Surrogate-model predictions for possibly hypothetical materials (not simulated directly).

Within ML-r2SCAN meta-GGA, tetragonal ordered CaOs2Sn0.5Ge1.5 (space group #115) is found to have an imaginary part of the interband dielectric function at 0.5 eV of 52.